# Values estimated by a neural network for real and hypothetical materials

According to ML-r2SCAN on a learned potential's paths, interstitial palladium diffusion in CsPd2Si2 (space group I4/mmm, tetragonal) (path: the easiest) has an E_m of 0.60 eV.

According to ML-r2SCAN with HSE06 band edges, Mg2Y/3C-SiC(100) (remark: this method failed a lab check) has a Schottky barrier height for electrons of 0.34 eV.